Estimated by a model fitted to DFT

compound & functional & interfacial work of separation [J m-2] \\
\hline
ZrPtGe(100) on top of Cr$_{5}$B$_{3}$(112) & surrogate r2SCAN+rVV10 & 4.23 \\